Surrogate-model predictions

ML-predicted r²SCAN+rVV10 gives a film of Ni3Sn4(001) (C2/m) on Fe3O4(111) (Fd-3m) a work of separation of 2.29 J/m².